Machine-learning estimates, not calculations

Q: What does ML-predicted r²SCAN+rVV10 give for Pm-3m CsPbCl3(100) on P4/nmm LaSF(001)?
A: The work of separation is 0.6 J/m².

Task: estimate the ML-predicted r²SCAN+rVV10 result for NbAu2(10-11) on CdP2(100) (remark: this method failed a lab check: work of separation).
Answer: work of separation 1.58 J/m²

Q: What does ML-predicted r²SCAN+rVV10 give for TbHg(100) on CuGaO2(01-12) (remark: this method failed a lab check: work of separation)?
A: The work of separation is 2.52 J/m².

Task: estimate the ML-predicted r²SCAN+rVV10 result for Pd3Sn(111) on RuSi(100) (remark: this method failed a lab check: work of separation).
Answer: work of separation 3.08 J/m²

Task: estimate the ML-predicted r²SCAN+rVV10 result for P-3m1 SiTe2(0001) on P41212 SiO2(101) (remark: this method failed a lab check: work of separation).
Answer: work of separation 0.91 J/m²

Task: estimate the ML-predicted r²SCAN+rVV10 result for RuAl(110) on BaF2(111) (remark: this method failed a lab check: work of separation).
Answer: work of separation 0.59 J/m²

Q: What does ML-predicted r²SCAN+rVV10 give for I4/mmm TiGa3(112) on R-3c Al2O3(11-23) (remark: this method failed a lab check: work of separation)?
A: The work of separation is 1.33 J/m².

Q: What does ML-predicted r²SCAN+rVV10 give for ZrSiO4(110) on Na4OI2(001)?
A: The work of separation is 0.37 J/m².

Q: What does ML-predicted r²SCAN+rVV10 give for Sb2Te(0001) on ZnGeO3(0001) (remark: this method failed a lab check: work of separation)?
A: The work of separation is 0.43 J/m².

Task: estimate the ML-predicted r²SCAN+rVV10 result for Pm-3m HoHg(111) on Fm-3m SnTe(111) (remark: this method failed a lab check: work of separation).
Answer: work of separation 2.16 J/m²

Task: estimate the ML-predicted r²SCAN+rVV10 result for Pd3Te2(010) on Nb4AlC3(0001).
Answer: work of separation 3.38 J/m²

Task: estimate the ML-predicted r²SCAN+rVV10 result for Ti6Ge5(010) on A15 W(100).
Answer: work of separation 4.37 J/m²

Q: What does ML-predicted r²SCAN+rVV10 give for V6Si5(011) on NaInS2(10-14) (remark: this method failed a lab check: work of separation)?
A: The work of separation is 1.27 J/m².

Task: estimate the ML-predicted r²SCAN+rVV10 result for B6O(0001) on BaAl2O4(0001).
Answer: work of separation 2.45 J/m²

Q: What does ML-predicted r²SCAN+rVV10 give for TiAlN2(001) [rock salt (100)] on TiSi2(001) (Fddd)?
A: The work of separation is 2.69 J/m².

Q: What does ML-predicted r²SCAN+rVV10 give for YGe3(010) on Ru2Si(001)?
A: The work of separation is 3.68 J/m².